Estimated by a model fitted to DFT

Q: What does ML-predicted r²SCAN+rVV10 give for hexagonal FeSn(20-21) deposited on hexagonal YCu₅(10-10)?
A: The interfacial work of separation is 2.3 J/m2.

Q: What does ML-predicted r²SCAN+rVV10 give for cubic AcH₂(111) deposited on hexagonal YCu₅(10-10)?
A: The interfacial work of separation is 1.7 J/m2.

Task: estimate the ML-predicted r²SCAN+rVV10 result for rhombohedral Sb₂Te₂Se(0001) deposited on tetragonal RbN₃(100).
Answer: interfacial work of separation 0.2 J/m2

Q: What does ML-predicted r²SCAN+rVV10 give for rhombohedral BaTiO₃(11-20) deposited on tetragonal Cu₂ZnGeSe₄(101)?
A: The interfacial work of separation is 0.8 J/m2.

Task: estimate the ML-predicted r²SCAN+rVV10 result for tetragonal RbAlF₄(111) deposited on tetragonal Ca₂ZnN₂(001).
Answer: interfacial work of separation 0.7 J/m2

Q: What does ML-predicted r²SCAN+rVV10 give for Hf(0001) on Mo-terminated Mo₂B(001) (CuAl2 structure) (remark: this method has passed no lab check, and failed one on pairs that react)?
A: The interfacial work of separation is 4.7 J/m2.

Task: estimate the ML-predicted r²SCAN+rVV10 result for Immm V3B4(110) on Fm-3m TbAs(100).
Answer: interfacial work of separation 2.1 J/m2

Task: estimate the ML-predicted r²SCAN+rVV10 result for Fm-3m HfB12(100) on Pnma Ba3GeO(010) (remark: this method failed a lab check: work of separation).
Answer: interfacial work of separation 1.7 J/m2

Task: estimate the ML-predicted r²SCAN+rVV10 result for Fm-3m CdF2(111) on R-3m SmSI(0001).
Answer: interfacial work of separation 0.2 J/m2

Q: What does ML-predicted r²SCAN+rVV10 give for orthorhombic P(010) deposited on tetragonal HgCdTe₂(112) [zincblende (110)]?
A: The interfacial work of separation is 0.2 J/m2.

Q: What does ML-predicted r²SCAN+rVV10 give for hexagonal Hf(10-11) deposited on cubic ZrN(100)?
A: The interfacial work of separation is 3.1 J/m2.

Q: What does ML-predicted r²SCAN+rVV10 give for cubic YNi₂(111) deposited on trigonal AlPO₄(0001) (remark: this method failed a lab check: work of separation)?
A: The interfacial work of separation is 3 J/m2.

Q: What does ML-predicted r²SCAN+rVV10 give for cubic ScPd₃(100) deposited on trigonal Co₂AlSi₂(11-20)?
A: The interfacial work of separation is 3.3 J/m2.

Q: What does ML-predicted r²SCAN+rVV10 give for rhombohedral NiS(11-20) deposited on cubic ZrB₁₂(110)?
A: The interfacial work of separation is 2.3 J/m2.

Task: estimate the ML-predicted r²SCAN+rVV10 result for rhombohedral Ni₃Se₂(01-12) deposited on cubic TiTc(100).
Answer: interfacial work of separation 3.1 J/m2

Task: estimate the ML-predicted r²SCAN+rVV10 result for tetragonal TiGa₃(001) deposited on orthorhombic Pd₃S(110).
Answer: interfacial work of separation 3.1 J/m2

Task: estimate the ML-predicted r²SCAN+rVV10 result for Im-3m Cr(100) on Fm-3m K2PtCl6(100) (remark: this method failed a lab check: work of separation).
Answer: interfacial work of separation 1.3 J/m2

Task: estimate the ML-predicted r²SCAN+rVV10 result for hexagonal MoTe₂(0001) deposited on orthorhombic CaPtO₃(001).
Answer: interfacial work of separation 0.4 J/m2

Q: What does ML-predicted r²SCAN+rVV10 give for hexagonal Be(0001) deposited on hexagonal WN(10-10)?
A: The interfacial work of separation is 1.9 J/m2.

Task: estimate the ML-predicted r²SCAN+rVV10 result for cubic LiTl(100) deposited on cubic Rb₂Se(111) (remark: this method failed a lab check: work of separation).
Answer: interfacial work of separation 0.4 J/m2

Task: estimate the ML-predicted r²SCAN+rVV10 result for hexagonal MgB₂(0001) deposited on tetragonal TaAs(101).
Answer: interfacial work of separation 3.7 J/m2

Q: What does ML-predicted r²SCAN+rVV10 give for Pt3Sn(111) on VSi2(0001) (C40 structure) (remark: this method has passed no lab check, and failed one on pairs that react)?
A: The interfacial work of separation is 3.7 J/m2.

Q: What does ML-predicted r²SCAN+rVV10 give for orthorhombic PtGe₂(010) deposited on hexagonal Os(10-11)?
A: The interfacial work of separation is 3.7 J/m2.

Q: What does ML-predicted r²SCAN+rVV10 give for monoclinic TiO(20-1) deposited on orthorhombic PdP₂O₆(010) (remark: this method failed a lab check: work of separation)?
A: The interfacial work of separation is 1.7 J/m2.